Machine-learning estimates for known or invented materials (not first-principles results):

CuTcW2O8 (C2/c), interstitial O, in the growth that favours it most | ML-r2SCAN with HSE06 band edges (remark: further charges may be stable) | energy of defect formation with the Fermi level at the gap centre 2.22 eV
Cu2In2Se3S (C2), Br on the S site, in the growth that favours it most | ML-r2SCAN with HSE06 band edges (remark: further charges may be stable) | energy of defect formation with the Fermi level at the gap centre 0.44 eV
NaMoAsS (R3m), Mg on the Na site, in the growth that favours it most | ML-r2SCAN+rVV10 with HSE06 band edges (remark: further charges may be stable) | energy of defect formation with the Fermi level at the gap centre 0.98 eV
Pb3ZrTi2O9 (Cm), H interstitial defect, in the growth that favours it most | ML-r2SCAN with HSE06 band edges (remark: further charges may be stable) | energy of defect formation with the Fermi level at the gap centre 0.65 eV
Eu3P6O6N8 (P-3), interstitial P, in the growth that favours it most | ML-r2SCAN with HSE06 band edges (remark: further charges may be stable) | energy of defect formation with the Fermi level at the gap centre 5.43 eV
SiSe2 (I-42d), N on the Se site | an ML model of the study of a defect (r2SCAN+rVV10, against HSE06's band edges) (remark: further charges may be stable) | defect formation energy for a midgap Fermi level, minimized over the allowed atomic chemical potentials 1.67 eV
Mg3Te2Se (P-4m2), Sn on Te's site | an ML model of the study of a defect (r2SCAN+rVV10, against HSE06's band edges) (remark: further charges may be stable) | defect formation energy for a midgap Fermi level, minimized over the allowed atomic chemical potentials 2.32 eV
Zn5Se4S (R3m), P on S's site, in the growth that favours it most | ML-r2SCAN with HSE06 band edges (remark: further charges may be stable) | energy of defect formation with the Fermi level at the gap centre 0.27 eV
Li2BeSiSe4 (Pc), Si vacancy, in the growth that favours it most | ML-r2SCAN+rVV10 with HSE06 band edges (remark: further charges may be stable) | energy of defect formation with the Fermi level at the gap centre 2.19 eV
LuNbO4 (P2/c), Si on Nb's site, in the growth that favours it most | ML-r2SCAN with HSE06 band edges (remark: further charges may be stable) | energy of defect formation with the Fermi level at the gap centre 0.39 eV
BaBi2B4O10 (P21/c), La on the Ba site, in the growth that favours it most | ML-r2SCAN with HSE06 band edges (remark: further charges may be stable) | energy of defect formation with the Fermi level at the gap centre 0.19 eV
Rb2HfAg2Te2S2 (C222), Cl on the Te site, in the growth that favours it most | ML-r2SCAN+rVV10 with HSE06 band edges (remark: further charges may be stable) | energy of defect formation with the Fermi level at the gap centre 1.68 eV
CsTmS2 (R-3m), Ca on the Tm site, in the growth that favours it most | ML-r2SCAN+rVV10 with HSE06 band edges (remark: further charges may be stable) | energy of defect formation with the Fermi level at the gap centre 0.03 eV
LiCdAlTe3 (Cm), Te vacancy, in the growth that favours it most | ML-r2SCAN+rVV10 with HSE06 band edges (remark: further charges may be stable) | energy of defect formation with the Fermi level at the gap centre 1.72 eV
SrAgScSe2S (Cmcm), Mg on Ag's site, in the growth that favours it most | ML-r2SCAN with HSE06 band edges (remark: further charges may be stable) | energy of defect formation with the Fermi level at the gap centre 1.12 eV
Pb4ZrTi3O12 (I4mm), H interstitial defect, in the growth that favours it most | ML-r2SCAN with HSE06 band edges (remark: further charges may be stable) | energy of defect formation with the Fermi level at the gap centre 0.64 eV
ordered CdTe0.5Se0.5 (I-42d), C on the Se site, in the growth that favours it most | ML-r2SCAN+rVV10 with HSE06 band edges (remark: further charges may be stable) | energy of defect formation with the Fermi level at the gap centre 4.30 eV
K2TiO3 (Cmcm), Ca on the K site, in the growth that favours it most | ML-r2SCAN with HSE06 band edges (remark: further charges may be stable) | energy of defect formation with the Fermi level at the gap centre -0.85 eV
AgBiS2 (R-3m), native Bi interstitial, in the growth that favours it most | ML-r2SCAN with HSE06 band edges (remark: further charges may be stable) | energy of defect formation with the Fermi level at the gap centre 1.79 eV
SrP2 (Pa-3), N on the P site, in the growth that favours it most | ML-r2SCAN with HSE06 band edges (remark: further charges may be stable) | energy of defect formation with the Fermi level at the gap centre 1.69 eV
Cu2ZnSiS4 (I-42m), Fe on Zn's site, in the growth that favours it most | ML-r2SCAN with HSE06 band edges (remark: further charges may be stable) | energy of defect formation with the Fermi level at the gap centre 0.01 eV
K2NaLiS2 (Ibam), S vacancy, in the growth that favours it most | ML-r2SCAN with HSE06 band edges (remark: further charges may be stable) | energy of defect formation with the Fermi level at the gap centre 0.33 eV
BiSb3Se6 (Cm), interstitial Sb, in the growth that favours it most | ML-r2SCAN+rVV10 with HSE06 band edges (remark: further charges may be stable) | energy of defect formation with the Fermi level at the gap centre 1.17 eV
MgHg2S3 (Imm2), H interstitial defect | an ML model of the study of a defect (r2SCAN+rVV10, against HSE06's band edges, with one trapped carrier's self-interaction removed) (remark: further charges may be stable) | defect formation energy for a midgap Fermi level, minimized over the allowed atomic chemical potentials 0.70 eV
Ba9Cu2Zn4O14 (C2/m), Zn vacancy, in the growth that favours it most | ML-r2SCAN with HSE06 band edges (remark: further charges may be stable) | energy of defect formation with the Fermi level at the gap centre 1.37 eV
Sr2GaNbO6 (I4/m), Fe on the Nb site, in the growth that favours it most | ML-r2SCAN with HSE06 band edges (remark: further charges may be stable) | energy of defect formation with the Fermi level at the gap centre -0.45 eV
SiC (P3m1), Li interstitial defect, in the growth that favours it most | ML-r2SCAN with HSE06 band edges (remark: further charges may be stable) | energy of defect formation with the Fermi level at the gap centre 1.16 eV
ordered In0.5Al0.5N (Pna21), Pt on the Al site | an ML model of the study of a defect (r2SCAN, against HSE06's band edges) (remark: further charges may be stable) | defect formation energy for a midgap Fermi level, minimized over the allowed atomic chemical potentials 6.07 eV
AgGaS2 (C2/m), Ag antisite on the Ga site, in the growth that favours it most | ML-r2SCAN with HSE06 band edges (remark: further charges may be stable) | energy of defect formation with the Fermi level at the gap centre 0.74 eV
Sm2CdPdO6 (P21/c), Hf on Cd's site | an ML model of the study of a defect (r2SCAN, against HSE06's band edges, with one trapped carrier's self-interaction removed) (remark: further charges may be stable) | defect formation energy for a midgap Fermi level, minimized over the allowed atomic chemical potentials 0.75 eV
BaGa(BO3)F2 (P63/m), Pm on the Ga site, in the growth that favours it most | ML-r2SCAN with HSE06 band edges (remark: further charges may be stable) | energy of defect formation with the Fermi level at the gap centre 1.93 eV
Ga2O3 (Pbcn), Mo on the Ga site, in the growth that favours it most | ML-r2SCAN with HSE06 band edges (remark: further charges may be stable) | energy of defect formation with the Fermi level at the gap centre -0.44 eV